compound, symmetry, method, hole mass [mₑ]
Fr2KAs, P63/mmc, ML-r2SCAN+rVV10, 1.98
Ge₂ZnPuO₆, C2/m, ML-r2SCAN+U, 7.4
Ba2Sb2O7, Fd-3m, ML-r²SCAN, 2.63
Rb₃K₂TlF₆, C2/m, ML-r²SCAN, 5.6
Rh₂PdTe₄O₁₀Cl₂, P1̄, ML-r2SCAN+U, 5.0
C15H12FN3O2, P-1, ML-r2SCAN+rVV10, 9.7
Ba₂CaSnS₄, P2/m, ML-r2SCAN+rVV10, 0.77
Si₁₅H₁₃FN₂O, P4̄m2, ML-r2SCAN+rVV10, 1.50
Sr₂Cu(SeO₃)₃, P2₁, ML-r²SCAN, 21.5
ordered W₀.₅Mo₀.₅O₃, P2₁/c, ML-r²SCAN, 2.78
Cs₆Sc₃In₂Sn₃Cl₂₇, I4̄2m, ML-r2SCAN+rVV10, 2.16
NiCr3(NbO4)3(SeO4)3, P1, ML-r2SCAN+U, 8.1
Sc₂TeO₆, P321, ML-r²SCAN, 9.2
K₂Sr₂BiSb, P4mm, ML-r2SCAN+rVV10, 2.32
PrEuTiO4, P-1, ML-r2SCAN+U, 13.8
CaMg₃Sc₃Cl₄F₁₃, P4mm, ML-r²SCAN, 3.8